Machine-learning estimates for materials that may not exist (not calculations).

amorphous Hf61Ni39 oxide by ML-r²SCAN (remark: a learned potential made the glass) => static dielectric constant 18.0
interface between Pt(111) and LiYF4(112) (scheelite structure) by ML-r²SCAN+rVV10 with HSE06 band edges => electron injection barrier 5.24 eV
P3121 GeO2(10-11)/Pnma Ca2Si(001) junction by ML-r²SCAN+rVV10 with HSE06 band edges => valence band offset (GeO2 relative to Ca2Si) -4.80 eV
P6322 CaTa4O11(10-12) on P42/nmc ZrO2(100) by ML-r²SCAN+rVV10 with HSE06 band edges => valence band offset (CaTa4O11 relative to ZrO2) 0.36 eV
yttrium gold carbide (YAu3C3) in P3m1 by ML-r²SCAN => estimated E_gap 0.00 eV
Y2MoO5 in I4/m by ML-r²SCAN => ε(0) 19.9
zirconium aluminum germanide (Zr4AlGe7) in I-4m2 by ML-r²SCAN => bulk modulus 116 GPa
film of Fd-3m LiGa(100) on P42/nmc ZrO2(001) by ML-r²SCAN+rVV10 with HSE06 band edges (remark: this method failed a lab check) => electron injection barrier 0.92 eV
RbNiO(O2) in P21/c by ML-r²SCAN+U => modulus of rigidity (G) 14.5 GPa
silver cadmium chloride (Ag3Cd2Cl8) in C2/m by ML-r²SCAN+rVV10 => estimated E_gap 0.00 eV
zinc selenide in F-43m, Si replacing Se by ML-HSE (remark: further charges may be stable) => (0/-) defect level above the top of the valence band 1.23 eV
Zr3RhN in Cmcm by ML-vdW-DF-cx => estimated E_gap 0.00 eV